Estimates, from a fitted model

For each compound: ML-estimated Debye temperature θ_D [K]; ML-estimated thermal conductivity [W/(m K)]; ML-estimated bulk modulus B [GPa]; ML-estimated volume per atom [Å³]
Ge0.95Se0.99O0.01 is 218 1.71 35.9 23.0
Ag2HfNi20 is 391 43.6 178 11.82
LaNbTaV is 179 7.5 96 20.9
AuPbSe3Ta is 157 1.14 52 23.5
ordered NiSi0.5Sn0.5 is 363 56 142 14.30
GdGe4Ni is 315 16.1 96 18.04
Ba3Sn3Ag8 is 175 12.3 49.3 25.4
C2FeHo is 457 9.6 163 12.03
Cs5S3 is 120 0.69 15.2 39.8
Al2Br8Mn is 133 0.79 11.0 32.2
B4LaRh4 is 475 18.5 213 12.39
HgSe4Yb2 is 169 1.13 61 26.9
Cd3O12Ru4Sm is 430 2.69 197 11.68
V0.39Ru1.61 is 457 30.6 281 13.67
Ce2N17 [R-3m, rhombohedral] is 283 3.33 31.7 14.49
CCaFe is 397 9.1 91 15.63
BaNiP is 267 10.7 73 22.3
Br7Hf3 is 169 2.05 27.0 26.7
Cl3In [Pnma, orthorhombic] is 167 1.65 14.2 26.4
CaO6Sr3Zn is 413 1.63 104 14.60
NbPPt2 is 235 8.8 231 14.89
CuNbSi is 467 12.4 178 14.14
O7Os2Zn2 is 476 5.8 194 10.94
GeRhSe3 is 222 4.71 42.6 21.9